Approximate values from a learned model for possibly hypothetical materials (not calculations):

## MgBe8P6 (space group P63/mcm)
ML-DFT (r2SCAN) results
CBM effective mass: 0.35 m_0